Machine-learning estimates, not calculations

According to estimated r2SCAN+rVV10, DyNiSb(110) (F4̄3m) on top of KAs(001) (P2₁2₁2₁) has a separation work of 0.88 J/m2.

At the estimated r2SCAN+rVV10 level, IrO₂(110) (P4₂/mnm) on top of TaIrTe₄(001) (Pmn2₁) shows a separation work of 0.83 J/m2.

According to estimated r2SCAN+rVV10, I-42d CuInSe2(110) on I4/mmm Sr3Ti2O7(001) has a separation work of 0.62 J/m2.

At the estimated r2SCAN+rVV10 level, CaTiO₃(010) (Pnma) on top of SrSb₂O₆(101̄2) (P3̄1m) shows a separation work of 1.39 J/m2.

According to estimated r2SCAN+rVV10, SrS(100) (Fm3̄m) on top of Cu₂CdGeSe₄(001) (I4̄2m) has a separation work of 0.65 J/m2.

At the estimated r2SCAN+rVV10 level, SmSI(0001) (R3̄m) on top of MoS₂(0001) (R3m) shows a separation work of 0.19 J/m2.

According to estimated r2SCAN+rVV10, Y₃Ge₅(001) (Fdd2) on top of SrMg(100) (Pm3̄m) has a separation work of 1.9 J/m2.

At the estimated r2SCAN+rVV10 level, V₆C₅(0001) (P3₁12) on top of PbI₂(0001) (P6₃mc) (remark: this method failed a lab check: work of separation) shows a separation work of 0.63 J/m2.

At the estimated r2SCAN+rVV10 level, V₃Ge(100) (Pm3̄n) on top of MgTi₂O₅(001) (Cmcm) (remark: this method failed a lab check: work of separation) shows a separation work of 2.37 J/m2.

At the estimated r2SCAN+rVV10 level, YIr₂(110) (Fd3̄m) on top of MgBe₂N₂(0001) (P3̄m1) (remark: this method failed a lab check: work of separation) shows a separation work of 2 J/m2.

According to estimated r2SCAN+rVV10, Si(110) (Fd3̄m) on top of PbTiO₃(110) (Pm3̄m) has a separation work of 2.12 J/m2.

At the estimated r2SCAN+rVV10 level, Fd-3m YPt2(100) on P-4m2 Si3Ge(112) [diamond structure (110)] (remark: this method failed a lab check: work of separation) shows a separation work of 3.04 J/m2.

According to estimated r2SCAN+rVV10, YPt₂(100) (Fd3̄m) on top of Rb₂Se₃(010) (Cmc2₁) (remark: this method failed a lab check: work of separation) has a separation work of 1.49 J/m2.

According to estimated r2SCAN+rVV10, Nb₃Se₄(101̄0) (P6₃/m) on top of InSe(0001) (R3m) (remark: this method failed a lab check: work of separation) has a separation work of 0.62 J/m2.

According to estimated r2SCAN+rVV10, Pmc21 ScAlN2(010) [wurtzite (10-10)] on F-43m BeS(100) has a separation work of 2.68 J/m2.

According to estimated r2SCAN+rVV10, P63/mmc Mg(0001) on I4/mmm ZrAl3(101) has a separation work of 1.79 J/m2.

At the estimated r2SCAN+rVV10 level, Fm-3m NbN(100) on F-43m InAs(110) (remark: this method failed a lab check: work of separation) shows a separation work of 1 J/m2.

According to estimated r2SCAN+rVV10, a Tl(0001)/Sn-terminated Ti₂SnC(0001) stack (remark: this method has passed no lab check, and failed one on pairs that react) has an ideal work of separation (W_sep) of 1.18 J/m2.

At the estimated r2SCAN+rVV10 level, Pm-3m TbHg(100) on P-3m1 SnS2(0001) (remark: this method failed a lab check: work of separation) shows a separation work of 4.28 J/m2.

At the estimated r2SCAN+rVV10 level, PbClF(001) (P4/nmm) on top of SnF₄(001) (I4/mmm) shows a separation work of 0.29 J/m2.

At the estimated r2SCAN+rVV10 level, RuB₂(110) (Pmmn) on top of NaTmS₂(101̄4) (R3̄m) (remark: this method failed a lab check: work of separation) shows a separation work of 1.34 J/m2.

According to estimated r2SCAN+rVV10, Nd₂O₂Te(103) (I4/mmm) on top of Ar(110) (Fm3̄m) has a separation work of 0.13 J/m2.

According to estimated r2SCAN+rVV10, VN(100) (Fm3̄m) on top of CuScO₂(112̄2) (P6₃/mmc) (remark: this method failed a lab check: work of separation) has a separation work of 1.74 J/m2.

At the estimated r2SCAN+rVV10 level, Au(001) on WO2(111) (tugarinovite structure) (remark: this method has passed no lab check, and failed one on pairs that react) shows an ideal work of separation (W_sep) of 1.58 J/m2.